ML-r2SCAN with HSE06 band edges gives a Ru atom occupying a vanadium lattice site (Ru_V) in K3O3SV [P21/m, no. 11] (in the growth that favours it most) (remark: further charges may be stable) a defect formation energy E^f for a mid-gap Fermi level of 1.4 eV.
ML-r2SCAN+rVV10 with HSE06 band edges predicts that 1L-MoS2 on a NiSi2(111) electrode (remark: this method failed a lab check) has an electron barrier height of 0.5 eV.
ML-r2SCAN+rVV10 predicts that Na3Sn21As29 [P-43n] has an average electron effective mass of 0.11 m_e.
ML-r2SCAN meta-GGA predicts that KO6Rb4Re [C2/m, no. 12] has a predicted bandgap energy of 2.7 eV.
ML-r2SCAN and r2SCAN+rVV10 gives P-Cu2MoS4 a static εr of 7.
ML-r2SCAN+rVV10 predicts that amorphous As20Ge42Te38 (remark: a learned potential made the glass) has an energy of formation ΔEf of 0.1 eV per atom.
ML-r2SCAN meta-GGA predicts that Na2InAlTe4 [I-4] has a r2SCAN-BTE orientationally averaged lattice thermal conductivity at room temperature in the isotopically pure limit of 0.7 W m-1 K-1.
ML-r2SCAN with HSE06 band edges predicts that a Zr atom occupying an Y lattice site (Zr_Y) in C3N6Y2 [R-3c, no. 167] (remark: further charges may be stable) has a (+1/0) charge transition level above the VBM of 3.9 eV.
ML-r2SCAN+rVV10 predicts that Ag3NbS9Ta2 [P-6, no. 174] has a heat of formation of -0.7 eV per atom.
ML-r2SCAN+U and HSE06 predicts that Cr2CuO13Sb2Si2 [P-1, no. 2] has an electronic part of the relative permittivity (εel) of 3.7.
ML-r2SCAN meta-GGA predicts that LaPd2Rh3 [P6/mmm, no. 191] has a ρ(300 K) of 34 μΩ·cm.
ML-r2SCAN meta-GGA predicts that the (112) facet of Al8Fe3Mo [P4/mmm, no. 123] has an E_vac − EF of 4.4 eV.
ML-r2SCAN meta-GGA predicts that BiIr2PtSe6 [Cmmm, no. 65] has a shear modulus of 42 GPa.
ML-r2SCAN meta-GGA gives CuMo6Na5O24W2 [I-4m2, no. 119] a bulk modulus of 136 GPa.
ML-r2SCAN+U+rVV10 predicts that the (01-2) facet of MnLa8O4F4·4H2O [P-1, no. 2] (from the bulk band edges) has an E_vac − E_VBM of 4.5 eV.
ML-r2SCAN meta-GGA gives the HfO2–crystalline V3Lu interface, with 7 O/nm² at the interface (remark: a learned potential made the glass; this method failed a lab check) a metal gate effective work function of 3.4 eV.
ML-r2SCAN+rVV10 with HSE06 band edges gives antisite Se on the S sublattice (Se_S) in In2Na2S3Se [C2, no. 5] (in the growth that favours it most) (remark: further charges may be stable) a defect formation energy E^f for a mid-gap Fermi level of 0.0 eV.
ML-r2SCAN meta-GGA predicts that Li3Y3Zn2 [Cmcm, no. 63] has a predicted bandgap energy of 0.0 eV.
ML-r2SCAN+rVV10 predicts that Fm-3m TiN(100)/C2/m Lu2Si2O7(110) (remark: this method failed a lab check) has a work of interfacial separation of 1.1 J/m².
ML-r2SCAN, without spin-orbit coupling, over all directions predicts that Al3Cu3Hg6O4S8 [P-1, no. 2] has an average electron effective mass of 0.26 m_e.
ML-r2SCAN meta-GGA predicts that Ba6Cu5S11Sn2Te [P-1, no. 2] has a shear modulus of 22 GPa.
ML-r2SCAN+rVV10 with HSE06 band edges predicts that the Pm-3m Ca3SnO(100)/Fm-3m ZrO2(111) interface has a valence-band edge of Ca3SnO above that of ZrO2 of 5.3 eV.
ML-r2SCAN and r2SCAN+rVV10 gives As2HgK4 [R-3m, no. 166] a static εr of 8.
ML-r2SCAN+U predicts that Li2NiO4Pd [P2/m, no. 10] has a predicted bandgap energy of 0.8 eV.